Predictions of a model fitted to DFT for known or invented materials (not calculations)

Compound & Symmetry & System & Method & Remark & Result \\
\hline
ErS on ZnSe(110) & - & - & ML-r²SCAN with HSE06 band edges & this method failed a lab check; 4f levels left out & electron injection barrier 0.64 eV \\
Ta₂HfSi₂ & P4/mbm, No. 127 & (201)-oriented surface & ML-r2SCAN & - & γ_surf 2.33 J/m² \\
trisilicon tetranitride & P6₃/m, No. 176 & N-on-Si antisite (N_Si) & ML-HSE06 & further charges may be stable & donor level (1+/0) above Ev 1.06 eV \\
In₂UO₆ & P4₂/mnm, No. 136 & - & ML-r2SCAN & - & electron effective mass 24.6 m_0 \\
Y₂Ta₄Cr₂Ge & C222, No. 21 & (041)-oriented surface & ML-r2SCAN & - & γ_surf 1.87 J/m² \\
Gd₂ScB₄S & P222, No. 16 & - & ML-HSE06 & - & predicted E_gap 0.00 eV \\
Li₂AlAs₂O₇ & C2, No. 5 & - & ML-r2SCAN & - & electron effective mass 1.56 m_0 \\
Sc₂Ti₃N₄ & P3̄m1, No. 164 & single Ti ↔ Sc site swap, charge: 0 & ML-r2SCAN & - & site-exchange energy for two neighboring atoms -0.13 eV \\
BaTiO₃/PbSnO₃ heterojunction, pseudomorphic on PbZr₀.₂₅Hf₀.₇₅O₃(001) & - & - & an ML model of a dielectric-dependent hybrid + spin-orbit coupling & this method failed a lab check & valence-band edge of BaTiO₃ above that of PbSnO₃ -0.09 eV \\
Sn₁₁As₄ & R3, No. 146 & - & ML-r²SCAN+rVV10 & - & G-modulus 22.4 GPa \\
V₂CrPd₈ & C2/m, No. 12 & - & ML-r2SCAN & - & ρ(300 K) 65 micro-ohm cm \\
Ti impurity in Mo at T = 900 K & - & - & ML-r2SCAN & - & grain boundary segregation free energy -0.10 eV \\
Fr₂Cs₂CePuPb₂Se₈ & Pmm2, No. 25 & - & ML-r2SCAN & - & E_f -1.43 eV atom⁻¹ \\
amorphous Te44La41Ge15 oxide & - & - & ML-r²SCAN+rVV10 & a learned potential made the glass & mass density 5.60 g/cm3 \\
Ca(111) on LiNbO3(11−20) (lithium niobate structure) & - & - & ML-r²SCAN+rVV10 with HSE06 band edges & - & electron injection barrier 0.47 eV \\
MgPtHf4 & P6/mmm & - & ML-r2SCAN & - & G-modulus 54 GPa \\
Ni₁₀Hg₅O₃F₂₄ & P1̄, No. 2 & - & ML-HSE06 & - & predicted E_gap 2.67 eV \\
Li4Mg4Rh2Au2In3Al & Cmm2 & (011) surface & ML-r2SCAN & - & γ_surf 0.98 J/m² \\
Cs4RuO4 & I4/m & - & ML-r²SCAN+rVV10 & - & electron effective mass 18.6 m_0 \\
amorphous C67Al23Zr10 oxynitride with 34% N & - & - & ML-r²SCAN+rVV10 & a learned potential made the glass & mass density 3.50 g/cm3 \\
RbUO3I & P21/m & - & ML-r²SCAN, averaged at 300 K, over all directions & - & average hole effective mass 2.43 m_0 \\
Ni3Ge & C2/m & - & ML-r2SCAN & - & ρ(300 K) 21.5 micro-ohm cm \\
monoclinic strontium cobalt tungstate & - & - & ML-r²SCAN+U & - & bulk modulus B 148 GPa \\
MnNi₆Al & P4/mmm, No. 123 & (104)-oriented surface & ML-r2SCAN & - & WF 4.79 eV \\